# A fitted model's guesses for possibly hypothetical materials (not simulated directly)

Calculations on the (001) surface of BaSn2O5 in Cmce with ML-r²SCAN yield an ionization energy of 5.33 eV.
Calculations on the (22-1) surface of La17FeSn6O36 in P1 with ML-r²SCAN yield an ionization energy of 3.83 eV.
Calculations on the (023) surface of Al4GeO8 in P-1 with ML-r²SCAN+rVV10 yield an ionization energy of 7.60 eV.
With ML-r²SCAN+rVV10, we obtain for the (12-31) surface of NbSe3Cl in P32 an ionization energy of 5.45 eV.
Calculations on the (11-23) surface of LaCd3Sb3 in R-3 with ML-r²SCAN+rVV10 yield an ionization energy of 4.38 eV.
Calculations on the (010) surface of SnW2O8 in P2/c with ML-r²SCAN yield an ionization energy of 8.91 eV.
With ML-r²SCAN, we obtain for the (112) surface of BeGeP2 in P-4m2 an ionization energy of 5.57 eV.
With ML-r²SCAN, we obtain for the (230) surface of Na3CuCl4 in Pmn21 an ionization energy of 4.43 eV.
With ML-r²SCAN+rVV10, we obtain for the (010) surface of MgV2O6 (magnesium metavanadate) in C2/m an ionization energy of 7.81 eV.
With ML-r²SCAN+rVV10, we obtain for the (10-14) surface of Bi2CdS4 in R-3m an ionization energy of 5.28 eV.
Calculations on the (100) surface of NaAg3Th2O6 in C2/m with ML-r²SCAN yield an ionization energy of 4.92 eV.
With ML-r²SCAN, we obtain for the (001) surface of LiFeAs2O7 in P-1 an ionization energy of 7.40 eV.
Calculations on the (001) surface of Sr3V2TeSe3O4 in P-1 with ML-r²SCAN yield an ionization energy of 5.67 eV.
With ML-r²SCAN, we obtain for the (31-1) surface of HfTe2O6 in P2_1/c an ionization energy of 6.60 eV.
With ML-r²SCAN+rVV10, we obtain for the (10-1) surface of CsLiBe2I6 in P1 an ionization energy of 6.22 eV.
Calculations on the (10-11) surface of Ga2AlSe2S2 in P6_3/mmc with ML-r²SCAN+rVV10 yield an ionization energy of 5.94 eV.
With ML-r²SCAN, we obtain for the (116) surface of YAgMo2O8 (silver yttrium molybdate) in I-4m2 an ionization energy of 6.69 eV.
Calculations on the (001) surface of MgBe2SeS2 in Imm2 with ML-r²SCAN+rVV10 yield an ionization energy of 6.43 eV.
Calculations on the (112) surface of Ti3Ni4As4 in I-42m with ML-r²SCAN yield an ionization energy of 4.61 eV.
Calculations on the (10-1) surface of InGaS2 in P2/m with ML-r²SCAN+rVV10 yield an ionization energy of 5.99 eV.
With ML-r²SCAN, we obtain for the (110) surface of HgMg2Te3 in Cc an ionization energy of 5.85 eV.
Calculations on the (111) surface of Ba2MnNbO6 in Fm-3m with ML-r²SCAN yield an ionization energy of 3.30 eV.
Calculations on the (001) surface of CuHgOI in Pmma with ML-r²SCAN+rVV10 yield an ionization energy of 5.17 eV.
With ML-r²SCAN+rVV10, we obtain for the (10-14) surface of RbSbSe2 in R-3m an ionization energy of 4.13 eV.